Surrogate-model predictions

With ML-estimated r2SCAN+rVV10, we obtain for Cd(10-10) deposited on MgB<sub>2</sub>(10-11) a work of interfacial separation of 1.37 J/m^2. With ML-estimated r2SCAN+rVV10, we obtain for rhombohedral Sr3P2O8(01-12) with a rhombohedral LiCoO2(10-14) overlayer a work of interfacial separation of 1.13 J/m^2. Calculations on P63/mmc WB2(0001) on F-43m InAs(111)A with ML-estimated r2SCAN+rVV10 (remark: this method failed a lab check: work of separation) yield a work of interfacial separation of 2.89 J/m^2. With ML-estimated r2SCAN+rVV10, we obtain for R-3 Mo3Te4(10-11) on I4/mmm CaO2(001) (remark: this method failed a lab check: work of separation) a work of interfacial separation of 0.33 J/m^2. With ML-estimated r2SCAN+rVV10, we obtain for IrF<sub>3</sub>(0001) deposited on ScAlN<sub>2</sub>(010) [wurtzite (10-10)] a work of interfacial separation of 3.06 J/m^2. With ML-estimated r2SCAN+rVV10, we obtain for ScF<sub>3</sub>(100) deposited on SrBi<sub>2</sub>Ta<sub>2</sub>O<sub>9</sub>(100) a work of interfacial separation of 1.46 J/m^2. Calculations on P42/nmc HfO2(100) on P41212 SiO2(100) with ML-estimated r2SCAN+rVV10 yield a work of interfacial separation of 3.04 J/m^2. Calculations on PdCu<sub>3</sub>(100) deposited on Ti<sub>2</sub>O<sub>3</sub>(0001) with ML-estimated r2SCAN+rVV10 yield a work of interfacial separation of 2.31 J/m^2. Calculations on hexagonal NbN(10-10) deposited on TaNi<sub>2</sub>(001) with ML-estimated r2SCAN+rVV10 yield a work of interfacial separation of 3.15 J/m^2. With ML-estimated r2SCAN+rVV10, we obtain for Pd<sub>13</sub>Te<sub>3</sub>(111) deposited on V<sub>2</sub>AlC(0001) a work of interfacial separation of 4.34 J/m^2. Calculations on HfMo<sub>2</sub>(110) deposited on GdGaO<sub>3</sub>(001) with ML-estimated r2SCAN+rVV10 (remark: this method failed a lab check: work of separation) yield a work of interfacial separation of 3.16 J/m^2. With ML-estimated r2SCAN+rVV10, we obtain for TaP(101) deposited on InF<sub>3</sub>(10-14) (remark: this method failed a lab check: work of separation) a work of interfacial separation of 2.04 J/m^2.